Calculated results with some random noise added

The Al_Zr-Si_Zr complex in monoclinic ZrO2 [P21/c] was studied in approximate HSE06, where its charge-neutral pair binding energy equals 0.66 eV.
Within approximate HSE06, the In_Zn-H_i complex in zinc-blende ZnSe [F-43m] is found to have a binding energy (positive if they attract) (In_Zn(+1) + H_i(+1) → In_Zn–H_i(+2)) of -0.49 eV.
Within approximate HSE06, the C_O-C_O complex in sapphire (Al2O3) (remark: a level of C_O–C_O may be missing) is found to have a binding energy (positive if they attract) (C_O(0) + C_O(+1) → C_O–C_O(+1)) of 4.88 eV.
Within approximate HSE06, the Al_Hf-H_i pair in monoclinic HfO2 is found to have a reaction energy gain for Al_Hf(-1) + H_i(-1) → Al_Hf–H_i(-2) of -0.05 eV.
Fe on Ga's site next to interstitial H in beta-Ga2O3 [C2/m] was studied in approximate HSE06, where its energy released by the reaction Fe_Ga(-1) + H_i(+1) → Fe_Ga–H_i(0) equals 0.14 eV.
Within approximate HSE06, a nearest-neighbor pair of Si substituting for Al and Sc replacing an Al atom in wurtzite AlN [P63mc] is found to have a charge-conserving binding energy for Sc_Al(0) + Si_Al(-1) → Sc_Al–Si_Al(-1) of 0.86 eV.
The Zn_Sn-H_i complex in rutile SnO2 was studied in approximate HSE06, where its energy gain upon Zn_Sn(-1) + H_i(+1) → Zn_Sn–H_i(0) equals 1.09 eV.